Calculated results with some random noise added

* 2H-MoS₂, nitrogen on the sulfur site complexed with titanium on the molybdenum site: approximate HSE06 pairing energy (positive = bound) for N_S⁻ + Ti_Mo⁻ → (N_S–Ti_Mo)²⁻ -0.46 eV
* 4H-SiC (space group P6₃mc, no. 186), sulfur on the carbon site complexed with a fluorine interstitial: approximate HSE06 pairing energy (positive = bound) for EF at the VBM -0.28 eV
* ordered Hf₀.₅Zr₀.₅O₂ (space group Pc, no. 7), fluorine on the oxygen site complexed with silicon on the hafnium site, alloy with ordered site occupancy: approximate HSE06 (remark: some electrons of F_O–Si_Hf(-3) may be the host's own; some electrons of Si_Hf(-2) may be the host's own) pairing energy (positive = bound) for F_O⁻ + Si_Hf²⁻ → (F_O–Si_Hf)³⁻ 0.49 eV
* cubic Sc₂O₃ (space group Ia3̄, no. 206), zirconium on the scandium site complexed with an oxygen vacancy: approximate HSE06 pairing energy (positive = bound) for Zr_Sc⁺ + V_O⁺ → (Zr_Sc–V_O)²⁺ 0.09 eV
* β-Ga2O3 (space group C2/m), Al on Ga's site next to Sn on Ga's site: approximate HSE06 pairing energy (positive = bound) for Al_Ga⁰ + Sn_Ga⁺ → (Al_Ga–Sn_Ga)⁺ -0.07 eV
* alpha-quartz SiO2 (space group P3221), Ge on Si's site next to interstitial Li: approximate HSE06 pairing energy (positive = bound) for neutral defects 1.74 eV
* GaN, aluminum on the gallium site complexed with a gallium vacancy: approximate HSE06 pairing energy (positive = bound) for Al_Ga⁰ + V_Ga⁰ → (Al_Ga–V_Ga)⁰ 0.25 eV
* alpha-Al2O3 (space group R-3c), Si on Al's site next to a vacancy of Al: approximate HSE06 (remark: Si_Al–v_Al(-4) may not be converged; Si_Al–v_Al can rearrange into a lower defect; some electrons of Si_Al(-3) may be the host's own; v_Al can rearrange into a lower defect) pairing energy (positive = bound) for EF at the CBM -0.74 eV
* wurtzite AlN (space group P63mc), Be on Al's site next to Be on Al's site: approximate HSE06 (remark: the host may rearrange around Be_Al–Be_Al(+1)) pairing energy (positive = bound) for Be_Al⁰ + Be_Al⁰ + h⁺ → (Be_Al–Be_Al)⁺ 0.97 eV
* GaAs, zinc on the gallium site complexed with a lithium interstitial: approximate HSE06 pairing energy (positive = bound) for Zn_Ga⁻ + Liᵢ⁺ → (Zn_Ga–Liᵢ)⁰ 0.04 eV
* anatase TiO₂, yttrium on the titanium site complexed with yttrium on the titanium site: approximate HSE06 pairing energy (positive = bound) for Y_Ti⁻ + Y_Ti⁻ → (Y_Ti–Y_Ti)²⁻ -0.02 eV
* rhombohedral AlLaO₃ (space group R3̄c, no. 167), magnesium on the aluminum site complexed with silicon on the aluminum site: approximate HSE06 pairing energy (positive = bound) for neutral defects 5.1 eV
* monoclinic HfO₂, tin on the hafnium site complexed with yttrium on the hafnium site: approximate HSE06 pairing energy (positive = bound) for Sn_Hf²⁻ + Y_Hf⁻ → (Sn_Hf–Y_Hf)³⁻ -0.55 eV
* β-Si₃N₄, aluminum on the silicon site complexed with magnesium on the silicon site: approximate HSE06 pairing energy (positive = bound) for neutral defects 0.22 eV
* monoclinic ZrO2 (space group P21/c), vacancy of O next to a vacancy of O: approximate HSE06 pairing energy (positive = bound) for V_O⁰ + V_O⁺ → (V_O–V_O)⁺ 0.75 eV
* tungstenite (WS₂) (space group P6₃/mmc, no. 194), oxygen on the sulfur site complexed with tantalum on the tungsten site: approximate HSE06 pairing energy (positive = bound) for O_S⁰ + Ta_W⁻ → (O_S–Ta_W)⁻ 0.29 eV